Machine-learning estimates, not calculations

| crystal | functional | remark | result |
|---|---|---|---|
| Fm-3m Ag(110) on P63/mmc NiSb(0001) | ML-predicted r2SCAN+rVV10 | - | work of separation (WoS) 2.34 J m⁻² |
| Cmcm ScGe(001) on Pm-3m LiTl(100) | ML-predicted r2SCAN+rVV10 | - | work of separation (WoS) 1.2 J m⁻² |
| I-4 Ni3P(101) on I41/amd Sn(100) | ML-predicted r2SCAN+rVV10 | - | work of separation (WoS) 2.27 J m⁻² |
| WC(10-10) with a Ta2N(11-2-1) overlayer | ML-predicted r2SCAN+rVV10 | - | work of separation (WoS) 5.46 J m⁻² |
| Rb2Se3(110) with a ZnO(10-10) overlayer | ML-predicted r2SCAN+rVV10 | - | work of separation (WoS) 0.49 J m⁻² |
| LaMg2(110) with a Ni3N(10-11) overlayer | ML-predicted r2SCAN+rVV10 | - | work of separation (WoS) 3.57 J m⁻² |
| PrH2(111) with a NbB(010) overlayer | ML-predicted r2SCAN+rVV10 | - | work of separation (WoS) 2.63 J m⁻² |
| Pm-3m ZrRu(111) on P4/mmm NbIr(110) | ML-predicted r2SCAN+rVV10 | - | work of separation (WoS) 4.96 J m⁻² |
| LuS(100) with a CrB(111) overlayer | ML-predicted r2SCAN+rVV10 | - | work of separation (WoS) 2.35 J m⁻² |
| R-3m PtTe(0001) on Cmcm TiSi2(010) | ML-predicted r2SCAN+rVV10 | - | work of separation (WoS) 1.75 J m⁻² |
| ZnAl2O4(100) with a PbClF(001) overlayer | ML-predicted r2SCAN+rVV10 | - | work of separation (WoS) 1.09 J m⁻² |
| tetragonal PbTiO3(100) with a PtGe(001) overlayer | ML-predicted r2SCAN+rVV10 | this method failed a lab check: work of separation | work of separation (WoS) 1.18 J m⁻² |
| Er(10-10) with a ZrSi2(021) overlayer | ML-predicted r2SCAN+rVV10 | - | work of separation (WoS) 3.18 J m⁻² |
| Rh(001) on NaCl(110) (rock salt structure) | ML-predicted r2SCAN+rVV10 | this method failed a lab check: a work of adhesion's change between two substrates | interfacial cleavage energy 0.78 J m⁻² |
| ErMg(111) with an YAg(111) overlayer | ML-predicted r2SCAN+rVV10 | - | work of separation (WoS) 2.62 J m⁻² |
| Na4OI2(001) with an AuZn(110) overlayer | ML-predicted r2SCAN+rVV10 | this method failed a lab check: work of separation | work of separation (WoS) 0.41 J m⁻² |